Rough figures, taken from calculations and perturbed at random

Q: What does approximate HSE06 hybrid DFT give for a F–F defect pair (Fᵢ–F_C) in 4H-silicon carbide in P6₃mc, no. 186?
A: The binding energy of the complex ((F_C–Fᵢ) (q = +2) formed from F_C (q = +3) + Fᵢ (q = -1), positive means attraction) is 4.93 eV.